Output of a DFT surrogate for real and hypothetical materials (not calculations)

Within ML-r2SCAN, VRhAs₃ in Cmcm, no. 63 is found to have an elastic constant (C11) of 232 GPa.

Within ML-r2SCAN, Mg₂In₈Ge in P4/mmm, no. 123 is found to have an elastic constant (C11) of 53 GPa.